The numbers that follow are not calculations or measurements: all are machine-learned estimates of what the specified method would give. Some random noise has been added.

For ruthenium(0001) deposited over an amount of manganese equivalent to 1/4 ML on strontium oxide (110) (remark: this method failed a lab check: a work of adhesion's change between two substrates), the relaxed work of separation expected from ML-estimated r²SCAN+rVV10 is 2.92 J/m².
We report the ML-estimated r²SCAN+rVV10 work of separation (relaxed, with the impurity staying on whichever surface gives the lower energy) for copper(001) on TiO2-terminated barium titanate (001) with sulfur at a dose of 1.0e15 cm^-2 where the two meet (remark: this method failed a lab check: a work of adhesion's change between two substrates) as 0.3 J/m².
For the Ni interstitial complexed with the Mo interstitial in Si (silicon), the pair binding energy (> 0 is attractive) for neutral pair from neutral constituents at the ML-estimated hybrid DFT (HSE06) level of theory is 1.1 eV.
Within the ML-estimated hybrid DFT (HSE06) approximation, the binding energy (positive if they attract) (between neutral defects) for Ag on Ge's site next to interstitial Ta in diamond-cubic Ge (Fd-3m) takes the value 1.6 eV.
